{"formula": "hexagonal NaSrP", "sg": "P6_3/mmc", "xc": "ML-r²SCAN", "remark": "without LO-TO splitting", "highest zone-center phonon frequency [cm⁻¹]": 255}
{"formula": "tetragonal Y4MnSe7", "sg": "I4/mmm", "xc": "ML-r²SCAN+rVV10", "remark": "without LO-TO splitting", "highest zone-center phonon frequency [cm⁻¹]": 241}